Machine-learning estimates, not calculations

With ML-estimated HSE06, we obtain for one O atom in an interstitial position paired with the F interstitial at nearest-neighbour distance in α-quartz SiO2 a binding energy (attraction positive) for F_i(-1) + O_i(-2) → F_i–O_i(-3) of -1.01 eV.

Calculations on the Be_i-H_i pair in wurtzite GaN in P63mc with ML-predicted HSE06 yield a binding energy for all-neutral constituents of 2.79 eV.

With ML-HSE06, we obtain for the Cu_Zr-Ni_i pair in monoclinic ZrO2 in P21/c a binding energy (positive if they attract) (Cu_Zr(0) + Ni_i(+2) → Cu_Zr–Ni_i(+2)) of 1.66 eV.

Calculations on a nearest-neighbor pair of the carbon vacancy and bismuth replacing a carbon atom in diamond with estimated HSE06 yield a binding energy for all-neutral constituents of 11.49 eV.

Calculations on Fe at a site normally held by Hf and one S atom in place of a host O atom on neighbouring sites in monoclinic HfO2 with ML-HSE06 yield a binding energy with pair and constituents neutral of 1.97 eV.

Calculations on a complex of phosphorus substituting for carbon and zinc in place of one silicon atom in 4H-SiC in P63mc with surrogate HSE06 yield a binding energy of the pair in charge state -1 of 1.32 eV.

Calculations on a nearest-neighbor pair of Y at a Zr site and a N atom occupying an O site in Hf0.5Zr0.5O2 in hafnia's polar orthorhombic form, with Hf and Zr in alternate (001) planes with estimated HSE06 yield a binding energy (Fermi level at the host's own trapped hole's level) of 0.31 eV.

Calculations on Na at a site normally held by Ga immediately neighbouring an interstitial O atom in beta-Ga2O3 with surrogate HSE06 yield a E_B (neutral) of 1.97 eV.

With ML-HSE06, we obtain for Ag occupying one Ga site immediately neighbouring substitutional Zn on the Ga site in InGaZnO4 in P2/m (an ordered alloy) a binding energy in the neutral charge state of 0.45 eV.

With ML-predicted HSE06, we obtain for a nearest-neighbor pair of an extra, interstitial Cl atom and Ga at a Si site in silicon a binding energy of the pair in charge state 0 of 0.76 eV.

With estimated HSE06, we obtain for B on Al's site next to K on Al's site in wurtzite AlN in P63mc a binding energy for B_Al(0) + K_Al(-1) → B_Al–K_Al(-1) of 1.18 eV.

With ML-HSE06, we obtain for the nearest-neighbour pair of a single Ge atom replacing Al and a single Fe atom replacing Al in α-Al2O3 a complex binding energy for total charge +2 of -0.41 eV.

With surrogate HSE06, we obtain for the V_Ce defect paired with the Y-on-Ce substitution at nearest-neighbour distance in ceria (CeO2) in Fm-3m a binding energy of the neutral pair of 0.96 eV.

With surrogate HSE06, we obtain for the K_Si-Mn_i pair in β-Si3N4 in P63/m a neutral complex dissociation energy of 5.15 eV.

Calculations on the nearest-neighbour configuration of Ta substituting for B and the Li interstitial in zinc-blende BN with ML-HSE06 yield a binding energy of the 0 complex of 2.27 eV.

Calculations on Hf on the Ge site next to a Te atom occupying an O site in quartz-type GeO2 with ML-predicted HSE06 yield an energy gain upon Hf_Ge(0) + Te_O(0) → Hf_Ge–Te_O(0) of 0.14 eV.

Calculations on Cl at an interstitial site and Ti substituting for Cu side by side in cuprite (Cu2O) with ML-estimated HSE06 yield a binding energy (positive if they attract) (Ti_Cu(+1) + Cl_i(0) → Ti_Cu–Cl_i(+1)) of 0.52 eV.

Calculations on Na on the In site next to an extra, interstitial H atom in zinc-blende InP in F-43m with surrogate HSE06 yield a charge-neutral pair binding energy of 2.27 eV.

Calculations on substitutional Zn on the Sn sublattice beside Ag substituting for Sn in rutile SnO2 in P42/mnm with ML-HSE06 yield a binding energy of the pair in charge state +1 of 1.19 eV.